ML estimates (not simulated directly).

Compound & Functional & Remark & φ_Bn [eV] \\
\hline
monolayer InSe on Rh(110) & ML-r2SCAN+rVV10 with HSE06 band edges & this method failed a lab check & 0.7 \\
Tl(0001)/ZrNCl monolayer junction & ML-r2SCAN+rVV10 with HSE06 band edges & this method failed a lab check & 0.1 \\
IrO₂(110)/SnSe₂ monolayer junction & ML-r2SCAN+rVV10 with HSE06 band edges & this method failed a lab check & 0.5 \\
CuZn(110)/HfS₂ monolayer junction & ML-r2SCAN+rVV10 with HSE06 band edges & this method failed a lab check & 0.3 \\